Approximate values from a learned model for real and hypothetical materials (not simulated directly).

formula; space group; case; method; remark; result
KNaCaCuO₂; #119; -; ML-r²SCAN; -; shear elastic modulus 21.7 GPa
amorphous Co64P14Hf22; -; -; ML-r²SCAN; "a learned potential made the glass; the modulus is about 15% above a fully relaxed glass's"; tensile modulus 157 GPa
glassy Fe₆₂Ga₁₇B₁₄Nb₇; -; -; ML-r²SCAN; "a learned potential made the glass; the modulus is about 15% above a fully relaxed glass's"; tensile modulus 142 GPa
CrTiC₂; #194; -; ML-r²SCAN; -; shear elastic modulus 205 GPa
Pnma CaSnO3(001) on I-42m Cu2ZnGeS4(001); -; -; ML-r2SCAN+rVV10 with HSE06 band edges; -; valence-band offset (CaSnO₃ minus Cu₂ZnGeS₄) -2.71 eV
As in Ir at 800 K; -; -; ML-r²SCAN; -; grain-boundary segregation free energy ΔG_seg -1.09 eV
GeAsSe (001) (Pnna) on Ag₂O (100) (Pn3̄m); -; -; ML-r2SCAN+rVV10; this method failed a lab check; work of separation (WoS) 0.76 J m-2
Sc₁₀Si₃As₃; #189; (101̄0) slab; ML-r²SCAN; -; surface energy per unit area 1.40 J m-2